{"formula": "NaScSiO4", "sg": "C2", "xc": "ML-r2SCAN, quasi-harmonic to first order", "r²SCAN orientation-averaged coefficient of linear thermal expansion at 300 K [ppm/°C]": 10.6}
{"formula": "Ni3Sb", "sg": "Pm-3m", "xc": "ML-r2SCAN, quasi-harmonic to first order", "r²SCAN orientation-averaged coefficient of linear thermal expansion at 300 K [ppm/°C]": 13.9}